Output of a DFT surrogate (not calculations):

Task: estimate the ML model of a learned potential result for a-Si0.92Sc0.08O1.55N0.27.
Answer: density ρ 2.4 g/cc